Machine-learning estimates:

Compound & Symmetry & System & Method & Remark & Result \\
\hline
In31NbTe16Se32 & Cm & - & ML-hybrid DFT (HSE06) & - & estimated bandgap energy 1.31 eV \\
Os(0001) on a diamond-structured C(110) substrate & - & - & ML-r²SCAN+rVV10 with HSE06 band edges & - & electron barrier height 4.18 eV \\
C2/m TaAs2(100) on P63mc ZnS(0001)A [4H polytype] & - & - & ML-r²SCAN+rVV10 & this method failed a lab check & work of separation 1.32 J/m² \\
non-crystalline Ti$_{23.7}$Al$_{9.4}$Ge$_{1.7}$O$_{65.1}$ & - & - & ML-r²SCAN+rVV10 & a learned potential made the glass & per-atom formation energy -3.20 eV per atom \\
zinc sulfide & P3m1 & antisite S on the Zn sublattice & ML-hybrid DFT (HSE06) & further charges may be stable & (+1/0) CTL above the VBM 0.69 eV \\
Co5 Ge4 Se1 & Immm & (0 0 1) surface & ML-r²SCAN+rVV10 & - & work function 4.87 eV \\
Fr2RbNbTe4 & I-42m & - & ML-hybrid DFT (HSE06) & - & estimated bandgap energy 1.85 eV \\
AlH$_6$C$_8$BrNO & P-1 & C vacancy & ML-hybrid DFT (HSE06) & further charges may be stable & (+1/0) CTL above the VBM 0.01 eV \\
Li4 Mg3 O16 Ta2 Ti3 & C2/m & - & ML-r²SCAN+U & - & compression modulus 125 GPa \\
VSi2N4 & P63/mmc & - & ML-r²SCAN+rVV10 & - & estimated bandgap energy 0.12 eV \\
C18 La5 Sr4 & C2/m & (0 0 1) surface & ML-DFT (r2SCAN) & - & work function 2.55 eV \\
I4/mmm TiAl3(001) on P-4m2 AlInP2(001) [zincblende (100)] & - & - & ML-r²SCAN+rVV10 with HSE06 band edges & this method failed a lab check & electron barrier height 1.11 eV \\